1. amorphous Sb34Ge16In21S29: ML-r²SCAN+rVV10 (remark: a learned potential made the glass) ΔE_form -0.17 eV/atom
2. Mg2SnTe3 [Pna21], Te migration by the vacancy mechanism, charge: -2, path: the easiest: ML-r²SCAN+rVV10 on a learned potential's paths migration barrier 0.91 eV